# Learned estimates of DFT results for real and hypothetical materials

- bismuth scandate in Pna2_1: ML-r²SCAN static dielectric constant 39.4
- W12ScY7O48 in R3: ML-HSE static dielectric constant 6.08
- BaCeO3 in R-3c: ML-r2SCAN+U and HSE06 static dielectric constant 34.4
- InZrTaO6 in Pc: ML-HSE static dielectric constant 27.5
- InRbS2 in R-3c: ML-r2SCAN and r2SCAN+rVV10 static dielectric constant 11.6
- Sr3CuCO6 in C2/c: ML-r2SCAN and HSE06 static dielectric constant 10.3
- HgIn2MgS5 in P6_3/m: ML-r2SCAN+rVV10 static dielectric constant 11.3
- Ba2Ca3Zn6Cd4S15 in Cc: ML-r²SCAN static dielectric constant 12.5
- W3Cd2S4O4 in Cm: ML-r2SCAN+U static dielectric constant 12.9
- Ti16Sr6Li2O39 in C2/m: ML-r2SCANh static dielectric constant 33.4
- ZnRb2SiO4 in I-4: ML-r²SCAN static dielectric constant 8.0
- InNiF6 in P-1: ML-r2SCAN and HSE06 static dielectric constant 6.26